Surrogate-model predictions for known or invented materials (not simulated directly):

crystal & theory & remark & n-type barrier height [eV] \\
\hline
monolayer PbI2 on Ti3C2Cl2 & ML-r²SCAN+rVV10 with HSE06 band edges & this method failed a lab check & 0.4 \\
monolayer α-In2Se3 (tetrahedral In down) on NiAl(110) & ML-r²SCAN+rVV10 with HSE06 band edges & this method failed a lab check & 0.6 \\
1L ZrSe$_2$ on a NbC(100) electrode & ML-r²SCAN+rVV10 with HSE06 band edges & this method failed a lab check & 0.2 \\
1L GeSe on a Ta$_2$Se electrode & ML-r²SCAN+rVV10 with HSE06 band edges & this method failed a lab check & 0.7 \\